Note: every value here is a machine-learned estimate of the named method's result; none was calculated or measured. Some random noise has been added.

At the surrogate HSE06 level, the pair binding energy (energy of the isolated neutral defects minus that of the neutral pair) for the Ru_Si substitutional defect with the Be_Ge substitutional defect as its nearest neighbour in SiGe, ordered as zinc blende (the real alloy is random) is 0.5 eV.
The surrogate r2SCAN+rVV10 value of the relaxed separation work for Ce(001) on TaSi2(10-11) (C40 structure) with O impurities at 9.0e14 cm⁻² trapped beneath the film (remark: this method has passed no lab check, and failed one on pairs that react) is 1.53 J/m².
In surrogate HSE06, the defect-defect binding energy associated with a single Nb interstitial in the first coordination shell of Cl substituting for O in SnO2 (remark: all defects neutral) is about -0.7 eV.
If you need the defect-pair binding energy (all species neutral, positive for attraction) for the Pd-on-Si substitution next to a substitutional Nb atom in Si (Fd-3m), surrogate HSE06 gives 2.15 eV.
We report the surrogate HSE06 association energy (energy released on pairing, with all species neutral) for a pair of adjacent defects in bixbyite Sc2O3 comprising Si substituting for O and Zn occupying one Sc site as 2.1 eV.
Question: For an empty Zr lattice site and interstitial Ag on neighbouring sites in zircon, ZrSiO4, what is the defect binding energy (pair and separate parts all uncharged, positive means bound) in surrogate HSE06? Answer: about 9.32 eV.
If surrogate HSE06 is used for a complex of one Bi atom in place of a host Sb atom and the Zr-on-Ga substitution at nearest-neighbour separation in zinc-blende GaSb, the resulting binding energy (drop in energy from two distant neutral defects to one neutral pair) is 0.5 eV.
With surrogate r2SCAN, the dopant segregation energy (best interface site relative to the semiconductor interior, negative if the interface is preferred) for the Cr_i defect at the Ga (α-gallium)/Si(111) interface (remark: an idealized interface) is about -1.3 eV.
Surrogate HSE06 pairing energy (isolated neutral defects minus neutral pair, positive if bound) for substitutional Mg on the Ti site adjacent to Au substituting for Ti in TiO2 (P42/mnm): about 1.1 eV.
In the surrogate r2SCAN description of the Ir(111)/spinel-type ZnAl2O4(001) boundary decorated with 13.8 atoms of C per square nanometre (remark: not checked against measurements), the relaxed work of adhesion is about 0.9 J/m².
Note on the complex formed when the Zr_i defect joins a single NV defect in silicon (remark: all defects neutral): stepwise interstitial binding energy with surrogate HSE06 is about 4.15 eV.
As for interstitial Cu added to a vacancy whose nearest neighbours include four B in silicon, the interstitial detachment energy (cost of moving the added interstitial far from the cluster, all species neutral) with surrogate HSE06 comes out at about 2.1 eV.
In this work, the neutral-pair binding energy (positive when the pair is more stable than its separate neutral parts) for Al2O3 (C2/m) with Hf at an interstitial site sitting right next to interstitial Co at the surrogate HSE06 level is about 2.1 eV.
The pair binding energy obtained with surrogate HSE06 for the Se monovacancy adjacent to the Cu_W substitutional defect in WSe2 (P63/mmc) (remark: all defects neutral) is about 1.7 eV.
For a system consisting of the first-neighbour pair formed by the C_i defect and Mo occupying one Si site in zircon, ZrSiO4, the surrogate HSE06 pair binding strength (energy by which the neutral pair lies below its separate neutral constituents) is about 2.0 eV.
